Machine-learning estimates, not calculations

| Compound | Space group | System | Functional | Result |
|---|---|---|---|---|
| wurtzite AlN | - | Zn on Al's site next to interstitial Li | ML-predicted HSE06 | binding energy (positive if they attract) (Zn_Al(-1) + Li_i(+1) → Zn_Al–Li_i(0)) 0.91 eV |
| monoclinic ZrO2 | - | Ta on Zr's site next to interstitial Cr | ML-estimated HSE06 | Fermi-level-dependent binding energy at the host's own trapped hole's level -0.46 eV |
| bulk 2H-WS2 | - | single K interstitial paired with N on the S sublattice at nearest-neighbour distance | estimated HSE06 | binding energy of the pair in charge state 0 0.75 eV |
| wurtzite GaN | P63mc | Cu_i interstitial beside Sc replacing a Ga atom | ML-predicted HSE06 | charge-neutral pair binding energy 0.32 eV |
| polar orthorhombic HfO2 | - | Nb_Hf-Si_Hf pair | estimated HSE06 | binding energy evaluated at the host's own trapped hole's level 0.28 eV |
| sapphire (Al2O3) | - | S replacing an O atom next to Si in place of one Al atom | ML-HSE06 | neutral complex dissociation energy 0.8 eV |
| diamond cubic Si | Fd-3m | As in place of one Si atom next to a Co atom at an interstitial site | ML-predicted HSE06 | neutral binding energy 0.22 eV |
| hexagonal La2O3 | - | C on La's site next to interstitial N | ML-predicted HSE06 | binding energy (attraction positive) for C_La(+1) + N_i(+1) → C_La–N_i(+2) 1.23 eV |
| rutile GeO2 | - | one F atom in an interstitial position directly beside one Ga atom in place of a host Ge atom | estimated HSE06 | pair binding energy (Ga_Ge(-1) + F_i(-1) → Ga_Ge–F_i(-2)) -0.27 eV |
| wurtzite ZnO | - | complex of substitutional Fe on the Zn sublattice and substitutional Ga on the O sublattice | ML-estimated HSE06 | pair binding energy (Fe_Zn(0) + Ga_O(-1) → Fe_Zn–Ga_O(-1)) 0.85 eV |
| h-BN | P63/mmc | Se-on-N substitution directly beside substitutional Be on the B site | ML-HSE06 | binding energy evaluated at the valence band's top 1.4 eV |
| HfZrO4 | Pc | Na_Zr-Ta_Zr complex, an ordered alloy | surrogate HSE06 | complex binding energy, Na_Zr(0) + Ta_Zr(+1) → Na_Zr–Ta_Zr(+1) 0.22 eV |
| 4H-SiC | - | Sn occupying one Si site adjacent to Cl substituting for C | ML-predicted HSE06 | binding energy associated with Cl_C(+1) + Sn_Si(0) → Cl_C–Sn_Si(+1) 0.42 eV |
| bixbyite In2O3 | Ia-3 | vacant In site adjacent to Ga substituting for In | ML-estimated HSE06 | energy released by the reaction Ga_In(0) + v_In(-3) → Ga_In–v_In(-3) 0.13 eV |
| zinc-blende ZnTe | - | O_Te-O_Te pair | estimated HSE06 | binding energy for E_F pinned at mid-gap 0.2 eV |
| bulk 2H-MoS2 | - | In_Mo-W_Mo complex | estimated HSE06 | complex binding energy for total charge -2 -0.06 eV |
| zinc-blende GaAs | - | first-neighbour pair formed by interstitial N and S occupying one As site | estimated HSE06 | binding energy for E_F pinned at the valence band's top -0.05 eV |
| orthorhombic Si2N2O | - | Cl in place of one N atom paired with a N vacancy | ML-HSE06 | binding energy (positive if they attract) (Fermi level at the valence band's top) -1.87 eV |
| tetragonal SrTiO3 | I4/mcm | Fe substituting for Sr next to substitutional Se on the O sublattice | surrogate HSE06 | complex binding energy for total charge +7 0.49 eV |
| litharge-type SnO | - | complex of the B_Sn substitutional defect and one Be atom in place of a host Sn atom at nearest-neighbour separation | ML-HSE06 | E_B (neutral) 0.39 eV |
| zinc-blende InP | - | Cu_In substitutional defect adjacent to the B_In substitutional defect | estimated HSE06 | binding energy with pair and constituents neutral 0.09 eV |
| hafnon, HfSiO4 | - | Na on Hf's site next to a vacancy of Si | surrogate HSE06 | energy lowering upon pairing, Na_Hf(0) + v_Si(0) → Na_Hf–v_Si(0) 1.61 eV |
| α-quartz SiO2 | - | Cu interstitial in the first coordination shell of N at a site normally held by O | ML-estimated HSE06 | reaction energy gain for N_O(0) + Cu_i(+2) → N_O–Cu_i(+2) 0.68 eV |
| bixbyite Y2O3 | - | nearest-neighbor pair of a V_Y vacancy and a Zn_Y substitution | estimated HSE06 | binding energy (positive if they attract) (Zn_Y(-1) + v_Y(-3) → Zn_Y–v_Y(-4)) -0.44 eV |